Estimated by a model fitted to DFT

When tetragonal Ti4O5(101)/tetragonal W5Si3(110) is calculated with ML-estimated r2SCAN+rVV10, the separation work is 3.83 J m⁻².
We ran ML-estimated r2SCAN+rVV10 on cubic Rh(111)/cubic LaSb(100) and found that its separation work is 2.69 J m⁻².
We ran ML-estimated r2SCAN+rVV10 on I4/mcm Hf2Ge(112) on P-31c Ti3O(0001) and found that its separation work is 4.25 J m⁻².
We ran ML-estimated r2SCAN+rVV10 on cubic CsBr(110)/cubic GeTe(100) and found that its separation work is 0.25 J m⁻².
We ran ML-estimated r2SCAN+rVV10 on hexagonal Ta4AlC3(0001)/cubic NiAl(111) and found that its separation work is 4.5 J m⁻².
When cubic YSe(100)/tetragonal In(101) is calculated with ML-estimated r2SCAN+rVV10, the separation work is 1.08 J m⁻².
We ran ML-estimated r2SCAN+rVV10 on I4/mmm ZrH2(101) on Fm-3m Pt(110) and found that its separation work is 4.18 J m⁻².
We ran ML-estimated r2SCAN+rVV10 on a film of Y(0001) on Ta2C(01−12) (remark: this method has passed no lab check, and failed one on pairs that react) and found that its ideal work of separation (W_sep) is 3.31 J m⁻².